Approximate values from a learned model for real and hypothetical materials (not simulated directly)

ML-r2SCAN+rVV10 gives BaO (001) covered by Al (111) (remark: this method failed a lab check) an interface separation energy of 0.9 J/m2. ML-r2SCAN+rVV10 predicts that the Cu3Au (111)–ML BiOBr interface has a work per unit area to rigidly separate the interface of 0.4 J/m2.